Surrogate-model predictions for possibly hypothetical materials.

ML-r2SCAN+rVV10 run on ZrO2 (Fm-3m, No. 225), (210) face finished: ionisation energy = 6.72 eV
ML-r²SCAN run on ordered Hg0.125Zn1.875SiO5 (P1, No. 1), (011) face finished: ionisation energy = 6.52 eV
ML-r²SCAN run on BaSrAmSbO6 (P-1, No. 2), (01-1) face finished: ionisation energy = 3.67 eV
ML-r2SCAN+D4 run on Li2CuSb (Cm, No. 8), (001) face finished: ionisation energy = 2.80 eV
ML-r2SCAN+rVV10 run on Fr2TlInBr6 (Fm-3m), (111) surface finished: ionisation energy = 5.64 eV
ML-r2SCAN+U+rVV10 run on CuPO4 (P-43m, No. 215), (111) face finished: ionisation energy = 8.14 eV
ML-r²SCAN run on Cs6UPa2Se9 (P-1, No. 2), (1-21) face finished: ionisation energy = 2.34 eV
ML-r²SCAN run on AgMgAlSe3 (Cm), (20-1) surface finished: ionisation energy = 5.76 eV
ML-r²SCAN run on Ra8Ac3LaBi4O24 (P222), (010) surface finished: ionisation energy = 4.25 eV
ML-r²SCAN run on In2BaO4 (C2/m, No. 12), (001) face finished: ionisation energy = 5.36 eV
ML-r²SCAN run on Na2AgP (Cmcm, No. 63), (001) face finished: ionisation energy = 3.35 eV
ML-r²SCAN run on Zr6GeTa2O18 (C2/c, No. 15), (221) face finished: ionisation energy = 6.20 eV
ML-r2SCAN+U run on LiBiP2O7 (C2), (11-1) surface finished: ionisation energy = 7.08 eV
ML-r²SCAN run on MnSn2Te4 (C2, No. 5), (001) face finished: ionisation energy = 4.91 eV
ML-r²SCAN run on Li6Cu4Be5Ag4SiS20 (I-4, No. 82), (100) face finished: ionisation energy = 5.31 eV
ML-r²SCAN run on Ag3Cs(BF4)4 (P2_1/m, No. 11), (10-2) face finished: ionisation energy = 6.97 eV
ML-r²SCAN run on LiIn7As6Te2 (P-4m2, No. 115), (001) face finished: ionisation energy = 4.31 eV
ML-r2SCAN+rVV10 run on Li12PtO11 (C2/c, No. 15), (11-1) face finished: ionisation energy = 4.28 eV
ML-r²SCAN run on BaCdSbCl (P4/nmm, No. 129), (102) face finished: ionisation energy = 3.74 eV
ML-r²SCAN run on Ba3(SO4)F4 (Pmma, No. 51), (021) face finished: ionisation energy = 5.81 eV
ML-r²SCAN run on MgGaZrN3 (R3m, No. 160), (11-20) face finished: ionisation energy = 4.56 eV
ML-r²SCAN run on NaMg2AlO4 (Pmn2_1, No. 31), (120) face finished: ionisation energy = 4.90 eV
ML-r²SCAN run on KAgBi2S4 (P-3, No. 147), (0001) face finished: ionisation energy = 3.03 eV
ML-r2SCAN+rVV10 run on (SF6)(F2) (P-1), (210) surface finished: ionisation energy = 9.67 eV
ML-r2SCAN+rVV10 run on CdSbO3Cl (Pnma), (010) surface finished: ionisation energy = 8.14 eV
ML-r2SCAN+rVV10 run on ordered ZnSe0.5S0.5 (Pna2_1, No. 33), (210) face finished: ionisation energy = 6.18 eV
ML-GGA-PBEsol run on SrO (P4/nmm, No. 129), (001) face finished: ionisation energy = 3.59 eV
ML-r²SCAN run on NbPO5 (C2/c), (001) surface finished: ionisation energy = 8.19 eV
ML-r²SCAN run on TlGeAsSe3 (Cc, No. 9), (101) face finished: ionisation energy = 5.28 eV
ML-r²SCAN run on Ca2OBr2 (Ibam, No. 72), (010) face finished: ionisation energy = 6.00 eV
ML-r²SCAN run on CaMgZnF6 (Pca2_1, No. 29), (010) face finished: ionisation energy = 8.37 eV
ML-r2SCAN+U+rVV10 run on Na2CuF4 (P2_1/c, No. 14), (10-2) face finished: ionisation energy = 5.94 eV